Estimates, from a fitted model

Columns: ML-estimated Debye temperature [K]; ML-estimated Young modulus [GPa]; ML-estimated shear modulus [gigapascals]; ML-estimated bulk modulus [GPa]
NbPbSn | 200 105 40 86
AlIn2Ti5 | 355 138 53 108
PPtY | 287 148 55 134
SiGePt | 301 160 60 150
Li2.4In0.8Ag0.72Sn0.08 | 251 45.2 18 36.9
Ni2Se | 305 109 41 122
F-43m Mn4CoAu | 341 165 64 115
LaRh13 | 389 285 110 224